Machine-learning estimates, not calculations

According to ML-estimated r²SCAN+rVV10, Fddd Sc2Te3(001) on Pnma Sb2Se3(100) has a separation work of 0.37 J/m^2.